Neural-network predictions for known or invented materials (not simulated directly)

1. ErSbIn [P-62m]: ML-r2SCAN incompressibility 60 GPa
2. Ca4AsI5 (010) surface [Cmmm]: ML-r2SCAN IP 5.01 eV
3. As (01-12)/monolayer SnSe junction: ML-r²SCAN+rVV10 unrelaxed work of separation W_sep 0.44 J m-2
4. cubic ScNiSb (110)/orthorhombic Sb2S3 (100) interface: ML-r²SCAN+rVV10 (remark: this method failed a lab check) separation work 1.35 J m-2